At the ML-r²SCAN level, Zn3Ge4B2Ir6Os3 (space group Cmmm) shows a SOC-corrected cohesive energy of 5.32 eV per atom.

According to ML-r²SCAN+U, CaBiMnO4 (space group I4mm) has a spin polarisation at the Fermi level of 100 %.

At the ML-r²SCAN level, rhombohedral ZrRbS<sub>2</sub> (space group R-3m, rhombohedral) shows an elastic modulus c<sub>13</sub> of 38 GPa.

At the ML-r²SCAN+rVV10 shifted to the HSE06 gap level, Cu2CdTe3O8Br2 (space group P2/c) shows an ideal solar cell efficiency η (thickness L = 0.5 μm, direct absorption) of 2.0 %.